Estimated by a model fitted to DFT

Q: What does ML-r2SCAN+rVV10 give for VNi₃(001) (I4/mmm) on Cs₂ZrCl₆(110) (Fm3̄m) (remark: this method failed a lab check: work of separation)?
A: The W_sep is 0.5 J m-2.

Q: What does ML-r2SCAN+rVV10 give for ZrB₁₂(100) (Fm3̄m) on Hf₂Si(101) (I4/mcm)?
A: The W_sep is 4.28 J m-2.

Q: What does ML-r2SCAN+rVV10 give for TaIr₃(110) (Pm3̄m) on Fe₄N(110) (Pm3̄m)?
A: The W_sep is 6.32 J m-2.

Q: What does ML-r2SCAN+rVV10 give for Co₂Si(101) (Pnma) on BaPd(010) (Cmcm)?
A: The W_sep is 1.96 J m-2.

Q: What does ML-r2SCAN+rVV10 give for SrGa₄(101) (I4/mmm) on Sn(100) (I4₁/amd)?
A: The W_sep is 1.15 J m-2.

Q: What does ML-r2SCAN+rVV10 give for Ni₃C(101̄4) (R3̄c) on TaSi₂(101̄0) (P6₄22)?
A: The W_sep is 5.13 J m-2.

Q: What does ML-r2SCAN+rVV10 give for La₁₀Si₈O₃(101̄0) (P6/mmm) on W₅Si₃(101) (I4/mcm)?
A: The W_sep is 3.09 J m-2.

Q: What does ML-r2SCAN+rVV10 give for Pt3Sn(111) on TiO2(101) (rutile structure) (remark: this method failed a lab check: a work of adhesion's change between two substrates)?
A: The W_sep is 0.91 J m-2.